# ML estimates for possibly hypothetical materials (not simulated directly)

According to ML-r2SCAN, Tc-doped Cu at 800 K has a GB segregation free energy of -0.29 eV.
According to ML-r2SCAN, H-doped Ag at 600 K has a GB segregation free energy of 0.00 eV.
At the ML-r2SCAN level, Se in Ta at 550 K shows a GB segregation free energy of -1.69 eV.
According to ML-r2SCAN, Mg-doped Cu at 600 K has a GB segregation free energy of -0.46 eV.
According to ML-r2SCAN, Bi in Ag at 450 K has a GB segregation free energy of -0.36 eV.
At the ML-r2SCAN level, La-doped Ag at 550 K shows a GB segregation free energy of -0.94 eV.
According to ML-r2SCAN, Ba-doped Al at 400 K has a GB segregation free energy of -2.27 eV.
At the ML-r2SCAN level, Mn-doped Ir at 500 K shows a GB segregation free energy of -0.17 eV.
At the ML-r2SCAN level, F in Ti at 550 K shows a GB segregation free energy of -0.18 eV.
At the ML-r2SCAN level, Cd in Al at 400 K shows a GB segregation free energy of -0.40 eV.
According to ML-r2SCAN, N-doped W at 600 K has a GB segregation free energy of -2.84 eV.
According to ML-r2SCAN, Se-doped Cu at 500 K has a GB segregation free energy of -0.83 eV.
According to ML-r2SCAN, O-doped Al at 700 K has a GB segregation free energy of -0.31 eV.
At the ML-r2SCAN level, Re-doped Cu at 500 K shows a GB segregation free energy of -0.26 eV.
According to ML-r2SCAN, C-doped Ni at 500 K has a GB segregation free energy of -0.82 eV.
According to ML-r2SCAN, Pb-doped Rh at 700 K has a GB segregation free energy of -0.87 eV.